# Approximate values from a learned model for known or invented materials

The (101) surface of Y2CrN4 (P21/m) (from the bulk band edges) was studied in ML-HSE, where its E_vac − E_VBM equals 4.86 eV.

A (1 0 1)-oriented surface of Sc2CdS4 (No. 62) (from the bulk band edges) was studied in ML-HSE, where its E_vac − E_VBM equals 6.57 eV.

The (100) surface of Ba2ZnSi2O7 (P-421m) (from the bulk band edges) was studied in ML-HSE, where its E_vac − E_VBM equals 7.47 eV.

A (1 0 0)-oriented surface of GaRuSbO6 (No. 102) (from the bulk band edges) was studied in ML-HSE, where its E_vac − E_VBM equals 8.05 eV.

Within ML-r²SCAN, a (0001)-oriented surface of CaSnCrO6 (No. 163) (from the bulk band edges) is found to have an E_vac − E_VBM of 6.09 eV.

Within ML-r²SCAN+rVV10, a (1 0 0)-oriented surface of Ag3TlS2 (No. 43) (from the bulk band edges) is found to have an E_vac − E_VBM of 5.10 eV.

A (0001)-oriented surface of Mg10Zn4Sb2O19 (No. 148) (from the bulk band edges) was studied in ML-r²SCAN, where its E_vac − E_VBM equals 5.87 eV.

The (10-1) surface of Ga4TiO8 (C2/m) (from the bulk band edges) was studied in ML-r²SCAN, where its E_vac − E_VBM equals 7.90 eV.

The (100) surface of Y2ScNb3Cd6N12 (P21) (from the bulk band edges) was studied in ML-HSE, where its E_vac − E_VBM equals 5.18 eV.

A (0 1 0)-oriented surface of LiInTeS (No. 9) (from the bulk band edges) was studied in ML-HSE, where its E_vac − E_VBM equals 6.18 eV.

Within ML-r²SCAN, a (10-12)-oriented surface of Na2MgGe (No. 194) (from the bulk band edges) is found to have an E_vac − E_VBM of 2.89 eV.

Within ML-HSE, a (1 0 0)-oriented surface of RuSeO (No. 198) (from the bulk band edges) is found to have an E_vac − E_VBM of 5.76 eV.

A (1 1 0)-oriented surface of Li2MnWO4 (No. 31) (from the bulk band edges) was studied in ML-r²SCAN+U, where its E_vac − E_VBM equals 3.79 eV.

A (1 1 -1)-oriented surface of double perovskite La2MgIrO6 (from the bulk band edges) was studied in ML-HSE, where its E_vac − E_VBM equals 4.66 eV.

The (101) surface of Mg9Te2Se5S2 (Pmn21) (from the bulk band edges) was studied in ML-HSE, where its E_vac − E_VBM equals 6.36 eV.

A (0 0 1)-oriented surface of BaTiNb2O8 (No. 12) (from the bulk band edges) was studied in ML-r²SCAN, where its E_vac − E_VBM equals 5.24 eV.

Within ML-HSE, a (0 0 1)-oriented surface of K2SiTe5 (No. 140) (from the bulk band edges) is found to have an E_vac − E_VBM of 4.58 eV.

Within ML-HSE, a (1 0 0)-oriented surface of Mg2Sn2As3P (No. 5) (from the bulk band edges) is found to have an E_vac − E_VBM of 5.64 eV.

A (1 1 -1)-oriented surface of YAg(OsS3)2 (No. 15) (from the bulk band edges) was studied in ML-r²SCAN, where its E_vac − E_VBM equals 5.31 eV.

A (11-23)-oriented surface of AlGe8As (No. 160) (from the bulk band edges) was studied in ML-HSE, where its E_vac − E_VBM equals 4.84 eV.

A (10-14)-oriented surface of Cs3Lu2Br9 (No. 167) (from the bulk band edges) was studied in ML-HSE, where its E_vac − E_VBM equals 7.25 eV.

Within ML-r²SCAN, the (103) surface of Sr4As2O (I4/mmm) (from the bulk band edges) is found to have an E_vac − E_VBM of 1.99 eV.

A (0001)-oriented surface of Sr5P3F (No. 193) (from the bulk band edges) was studied in ML-r²SCAN, where its E_vac − E_VBM equals 1.98 eV.

Within ML-HSE, a (1 0 0)-oriented surface of BaTe2As2SeO13 (No. 55) (from the bulk band edges) is found to have an E_vac − E_VBM of 7.81 eV.

Within ML-HSE, the (31-2) surface of LiTl3Pu2S6 (C2/m) (from the bulk band edges) is found to have an E_vac − E_VBM of 5.34 eV.

Within ML-r²SCAN+rVV10, a (1 3 0)-oriented surface of SrFeSe2 (No. 63) (from the bulk band edges) is found to have an E_vac − E_VBM of 4.03 eV.

A (1 0 0)-oriented surface of BaSi2O2N2 (No. 60) (from the bulk band edges) was studied in ML-HSE, where its E_vac − E_VBM equals 3.12 eV.

The (110) surface of Ba2PtO3 (Immm) (from the bulk band edges) was studied in ML-r²SCAN, where its E_vac − E_VBM equals 3.52 eV.

The (010) surface of YP3O9 (P21/c) (from the bulk band edges) was studied in ML-HSE, where its E_vac − E_VBM equals 10.11 eV.

A (0 1 0)-oriented surface of Na4ZnO3 (No. 9) (from the bulk band edges) was studied in ML-HSE, where its E_vac − E_VBM equals 3.98 eV.

Within ML-HSE, the (130) surface of Ba2HgSe2 (Cmcm) (from the bulk band edges) is found to have an E_vac − E_VBM of 3.92 eV.

Within ML-r²SCAN, a (1 0 0)-oriented surface of dirubidium chromate (Rb2CrO4) (No. 62) (from the bulk band edges) is found to have an E_vac − E_VBM of 6.04 eV.